Formula; Symmetry; Theory; Estimated bandgap energy [eV]
KRbCa2Hg2I10; P-1; ML-r2SCAN+rVV10; 2.33